Machine-learning estimates, not calculations

## R-3m Bi(01-15) on R-3m RbDyO2(10-14)
surrogate r2SCAN+rVV10 results
remark: this method failed a lab check: work of separation
work of interfacial separation: 0.45 J/m2

## PtSn2(111) [Fm-3m]/Sb2TeSe2(0001) [R3m] stack
surrogate r2SCAN+rVV10 results
remark: this method failed a lab check: work of separation
work of interfacial separation: 0.38 J/m2

## Ba3SnO(100) [Pm-3m]/LaRh(001) [Cmcm] stack
surrogate r2SCAN+rVV10 results
work of interfacial separation: 1.48 J/m2

## P42/mnm FeGa3(101) on Fdd2 Ba3P4(100)
surrogate r2SCAN+rVV10 results
work of interfacial separation: 1.7 J/m2

## Y(0001) on an antifluorite-structured Li2O(111) substrate
surrogate r2SCAN+rVV10 results
remark: this method failed a lab check: a work of adhesion's change between two substrates
work of separation (WoS): 0.58 J/m2

## NbN(100) [Fm-3m]/Ca2PI(0001) [R-3m] stack
surrogate r2SCAN+rVV10 results
remark: this method failed a lab check: work of separation
work of interfacial separation: 0.36 J/m2

## Ag2SiO3(010) [P212121]/RbCl(110) [Fm-3m] stack
surrogate r2SCAN+rVV10 results
work of interfacial separation: 0.58 J/m2

## Hf5Al3N(10-10) [P63/mcm]/CaIn2P2(10-10) [P63/mmc] stack
surrogate r2SCAN+rVV10 results
remark: this method failed a lab check: work of separation
work of interfacial separation: 1.19 J/m2

## Co2Si(100) [Pnma]/SrPd2(100) [Fd-3m] stack
surrogate r2SCAN+rVV10 results
work of interfacial separation: 2.76 J/m2

## P63/mmc Co(10-11) on P63/mmc Ru(10-10)
surrogate r2SCAN+rVV10 results
work of interfacial separation: 4.73 J/m2

## Co2FeAl(100) [Fm-3m]/ZrN(100) [Fm-3m] stack
surrogate r2SCAN+rVV10 results
work of interfacial separation: 2.72 J/m2

## Pm-3n W(100) on P6/mmm YB2(11-20)
surrogate r2SCAN+rVV10 results
work of interfacial separation: 3.99 J/m2